Please note that all values here are machine-learned estimates of the indicated method's results, not actual calculations or measurements. Some random noise has been added.

Q: What is the ML-HSE binding energy (positive if they attract) (between neutral defects) for an Y-on-Ge substitution neighboring a Mn-on-Ge substitution in rutile GeO$_{2}$ (#136)? A: about 1.1 eV.
When a nearest-neighbor Br<sub>O</sub>–Ba<sub>Ge</sub> pair in quartz-type GeO<sub>2</sub> is treated with ML-HSE, the binding energy (positive if they attract) (between neutral defects) is 5.6 eV.
We report the ML-HSE binding energy (positive if they attract) (between neutral defects) for interstitial C next to interstitial Ni in wurtzite GaN (P63mc) as 3.1 eV.
Our ML-HSE estimate of the binding energy (positive if they attract) (between neutral defects) for the complex formed by a substitutional P impurity at the Se site and a substitutional P impurity at the W site (PSe–PW) in 2H-tungsten diselenide (P6$_3$/mmc, hexagonal) is 0.37 eV.
Within ML-HSE, the pair binding energy for neutral defects (energy cost of separating the pair) for the C_Al–Cl_N pair in 2H-AlN comes to 2.6 eV.
Checked the ML-HSE binding energy (positive if they attract) (between neutral defects) for the (Ga_Si–Ge_Si) defect complex in beta-silicon nitride and got about 0.6 eV.
The interface segregation energy (referenced to the dopant inside the semiconductor, negative if the best interface site attracts it) that ML-r²SCAN assigns to the scandium interstitial at the plane of contact between titanium diboride and silicon(111) (remark: an idealized interface) is about -1.4 eV.
The ML-HSE functional places the complex binding energy (neutral defects, > 0 is attractive) for Bi on As's site next to Si on As's site in zinc-blende AlAs (F-43m) at 0.1 eV.
Our ML-HSE estimate of the Eb (neutral defects, positive means attraction) for the Ta interstitial complexed with a substitutional Zn atom in Si (silicon) is 2.3 eV.
According to ML-r²SCAN, the relaxed interfacial work of separation for an interface holding magnesium at 4.0 atoms per nm² between nickel(001) and SrO-terminated cubic perovskite-type strontium titanate (001) (remark: not checked against measurements) equals 0.9 J m-2.
ML-HSE puts the binding energy Eb for neutral defects (isolated defects minus complex) for a complex of a silicon atom occupying an arsenic lattice site and an oxygen atom occupying an arsenic lattice site in aluminum arsenide at 1.80 eV.
We consider Zr on Si's site next to interstitial Al in zinc-blende SiGe (F-43m, an ordered alloy), for which the ML-HSE binding energy (positive if they attract) (between neutral defects) is 3.3 eV.
Next is copper(111)/ZrO2-terminated cubic perovskite-type barium zirconate (001) with fluorine at a coverage of 1/4 ML between film and substrate (remark: this method failed a lab check: a work of adhesion's change between two substrates), where ML-r2SCAN+rVV10 puts the relaxed work of separation (impurity left on the energetically preferred surface) at 0.9 J m-2.
Evaluating the neutral-pair binding energy (positive when the pair is more stable than its separate neutral parts) for the nearest-neighbour configuration of one molybdenum atom adsorbed on the sheet and the P_Mo substitutional defect in 1L-MoTe2 with ML-HSE gives 3.7 eV.
The ML-r²SCAN dopant segregation energy (positive if the dopant prefers the semiconductor interior to every interface site) for substitutional arsenic at the SiGe(001) face beneath a layer of osmium (remark: an idealized interface) is -0.4 eV.
Property: segregation energy (final minus initial energy as the dopant leaves the semiconductor interior for the best interface site); system: the aluminum-on-Si substitution where niobium carbide (rock salt) meets SiGe(110) (remark: an idealized interface); ML-r²SCAN value: about -0.8 eV.
Within the ML-r²SCAN approximation, the segregation energy per dopant atom for beryllium substituting for Si at the plane of contact between HfNi2Si2 and silicon(111) (remark: an idealized interface) takes the value -1.72 eV.
The ML-HSE number for the binding energy (positive if they attract) (between neutral defects) of interstitial Au next to interstitial Ni in ZrSiO4 (I41/amd) is 3.1 eV.
